Estimates, from a fitted model

ML-estimated static dielectric constant ε(0):
CrSbO3 is 25
Ti₂MnO₅ is 22
Ca3V6GaW3N19 is 16
Ba3GdB3O9 is 11
Sr₀.₇Eu₀.₃HfO₃ is 24
AgBiTeMoO₈ is 26
CdH2 is 13
YCrS3 is 18